Crystal & Functional & Remark & Electron barrier [eV] \\
\hline
Ir(110) contact to 1L MoSe$_2$ & ML-r2SCAN+rVV10 with HSE06 band edges & this method failed a lab check & 0.9 \\